According to ML-HSE06, the Ca3W2O9(10-2) surface (C2/c) (from the bulk band edges) has an ionization potential (IP) of 7.94 eV.

According to ML-r²SCAN+rVV10, Ir2VNa5 (C2/m) has a ΔHf of 0.02 eV per atom.

According to ML-HSE06, BaFeSi4S10 (P-42m) has an optical permittivity ε_opt of 4.37.

At the ML model of a dielectric-dependent hybrid with spin–orbit coupling level, the BaxSr1−xHfO3 (x = 0.5)/lanthanum indate interface on a (001) Ba0.5Pb0.5Hf0.5Ti0.5O3 substrate (remark: this method failed a lab check) shows an Ev(first layer) - Ev(second layer) of -0.59 eV.

According to ML-r²SCAN+rVV10, Pnma strontium metatantalate (100) covered by Cmcm nickel monoboride (110) (remark: this method failed a lab check) has a work of interfacial separation of 1.05 J m-2.

According to ML-r²SCAN+rVV10, C6H18N4O7S2 (P-1) has an average electron effective mass of 9.4 m_e.

At the ML-r2SCAN level, the Zr5Nb6Zn3In4Ru12(11-20) surface (R3m) shows a γ_surf of 2.18 J m-2.

According to ML-r2SCAN, the (0001) surface of MnTi3C2 (P-3m1) has a ΔE_H* (r2SCAN) of -1.37 eV.

According to ML-r²SCAN+rVV10 with HSE06 band edges, 1L MoSSe (Se side down) contacted by molybdenum(111) (remark: this method failed a lab check) has an n-SBH of 0.78 eV.

At the ML-HSE06 level, Rh3TlPbS2 (R-3m) shows a predicted electronic band gap of 0.00 eV.

According to ML-r2SCAN, AlGa2F9 (P6/mmm) has an optical permittivity ε_opt of 1.97.

According to ML-r²SCAN+rVV10, amorphous 22Al2O3-39SiO2-39ZnO (mol%) (remark: a learned potential made the glass) has a mass per unit volume of 3.41 g/cm3.

According to ML-r²SCAN with hybrid band edges, amorphous Al0.8La0.2O1.29N0.14 on 4H-SiC (remark: a learned potential made the glass; this method failed a lab check) has an electron tunneling barrier of 0.95 eV.

According to ML-r²SCAN+rVV10, 1L platinum diselenide contacted by Nb2CS2 has an energy per unit area to separate the interface into unrelaxed slabs of 0.31 J m-2.

At the ML-r2SCAN level, Au and Mg on each other's sites in AuMg2AlS4 (I-42m) (charge: 0) shows a close anti-site pair energy of 0.51 eV.

At the ML-HSE06 with spin–orbit coupling level, the indium phosphide/Hg0.25Zn0.25Cd0.1875Mg0.3125Se interface on a (001) AlAs0.4375Sb0.5625 substrate (remark: this method failed a lab check) shows an Ec(second layer) - Ec(first layer) of -0.14 eV.